Within ML-r2SCAN+rVV10 with HSE06 band edges, I-42m Cu2CdSiTe4(001) on Pm-3m BaZrO3(100) is found to have a valence band offset Ev(Cu2CdSiTe4) − Ev(BaZrO3) of 2.0 eV. Within ML-r2SCAN meta-GGA, K2LiAcF6 [Fm-3m] is found to have a B0 of 43 GPa. SrMg7Zr2 [P-6m2] was studied in ML-r2SCAN meta-GGA, where its formation energy per atom equals 0.1 eV per atom. Within ML-r2SCAN+rVV10, non-crystalline germanium-tellurium-selenium (4 at.% Ge, 22 at.% Te and 74 at.% Se) (remark: a learned potential made the glass) is found to have an elastic modulus (E) of 14 GPa. SrSO3 [Imma, no. 74] was studied in ML-r2SCAN meta-GGA, where its effective hole mass equals 2.2 m_0. Within ML-r2SCAN+rVV10 with HSE06 band edges, nitrogen on the phosphorus site in In3AsP2 [Cc, no. 9] (remark: further charges may be stable) is found to have a (+/0) donor level above the valence band of 0.0 eV. Within ML-r2SCAN+rVV10 with HSE06 band edges, P63/mmc LiO(10-10) deposited on P63/mmc MoTe2(0001), coincidence cell 2 is found to have a valence band offset Ev(LiO) − Ev(MoTe2) of -0.1 eV. Within ML-r2SCAN meta-GGA, the (100) surface of LaCu2InO5 [P21/m] is found to have an ionisation energy of 5.1 eV. Within ML-r2SCAN+rVV10 with HSE06 band edges, Pm-3m TiIr3(110) on Fm-3m BaTe(100) (remark: this method failed a lab check) is found to have a Schottky barrier Φn of 0.5 eV. Within ML-r2SCAN meta-GGA, BiIn2O5 (bismuth indium oxide) [P1, no. 1] is found to have an optical dielectric constant calculated with r2SCAN of 5.6. Within ML-r2SCAN+rVV10, non-crystalline B18.6Ba8.5Sc6.9Hf6.5O59.6 (remark: a learned potential made the glass) is found to have a dens. of 4.6 g cm⁻³. Within ML-r2SCAN meta-GGA, non-crystalline tin-germanium-tellurium-selenium (11 at.% Sn, 22 at.% Ge, 3 at.% Te and 64 at.% Se) (remark: a learned potential made the glass) is found to have a static relative permittivity of 11. Sr6RhNi intermetallic [Pm, no. 6] was studied in ML-r2SCAN+rVV10, where its estimated electronic band gap equals 0.0 eV. CuGaSnTe4 (copper gallium tin telluride) [I-4, no. 82] was studied in ML-r2SCAN meta-GGA, where its B0 equals 32 GPa. Within ML-r2SCAN meta-GGA, Mg3Ta2Ru10Pt7Au12 [C2/m, no. 12] is found to have an estimated electronic band gap of 0.0 eV. an I4/mmm Pt2Si(112) contact on C2/m In2Si2O7(010), coincidence cell 3 was studied in ML-r2SCAN+rVV10 with HSE06 band edges (remark: this method failed a lab check), where its Schottky barrier Φn equals 1.7 eV. Within ML-r2SCAN meta-GGA, SrAu2S2 (strontium gold sulfide) [I41/amd, no. 141] is found to have a B0 of 45 GPa. Within ML-r2SCAN with HSE06 band edges, a TiRh3/Ge(111) Schottky contact (remark: this method failed a lab check) is found to have a Schottky barrier Φn of 0.7 eV. Within ML-r2SCAN meta-GGA, SrAgPd2Zn intermetallic [I-4m2, no. 119] is found to have an estimated electronic band gap of 0.0 eV. Within ML-r2SCAN meta-GGA, SrCaZn2Ge2 (strontium calcium zinc germanide) [P-3m1, no. 164] is found to have a shear modulus G of 43 GPa. Within ML-r2SCAN meta-GGA, Ca26Zn12TiO40 (calcium zinc titanium oxide) [Cm, no. 8] is found to have an estimated electronic band gap of 2.7 eV. crystalline Pt3AlC4 in contact with a-Al2O3 was studied in ML-r2SCAN meta-GGA (remark: a learned potential made the glass), where its W_sep (unrelaxed) equals 1.8 J m-2. Within ML-DFT (PBEsol), Ba2Pd3As (barium palladium arsenide) [Pmm2, no. 25] is found to have a formation energy per atom of -0.7 eV per atom. La6Cs5F (lanthanum cesium fluoride) [C2/m, no. 12] was studied in ML-r2SCAN+rVV10, where its shear modulus G equals 6 GPa.